Machine-learned estimates follow: all values approximate what the named method would give, and none is a calculation or measurement. Some random noise has been added.

What does ML-HSE06 give for the pair stabilization energy (energy saved by combining two neutral defects into a neutral complex) of the Zn interstitial as a nearest neighbour of one Pd atom in place of a host Ge atom in rutile GeO2? 2.73 eV.
The ML-HSE06 prediction for the neutral complex binding energy of the 1NN complex of the In-on-Ga substitution with the Hf_i defect in β-Ga2O3 is 0.5 eV.
Using ML-HSE06, we find that the pair binding strength (energy by which the neutral pair lies below its separate neutral constituents) for the Ga-on-Ge substitution next to Sb occupying one O site in quartz-type GeO2 is 2.5 eV.
In the case of the nearest-neighbour configuration of one H atom in an interstitial position and one Ba atom in place of a host Si atom in SiO2, the pair dissociation energy (energy needed to split the neutral pair into isolated neutral defects) from ML-HSE06 is 7.08 eV.
According to ML-HSE06, the association energy (energy released on pairing, with all species neutral) for Cd occupying one Hf site as a nearest neighbour of the C interstitial in HfZrO4 equals 3.3 eV.
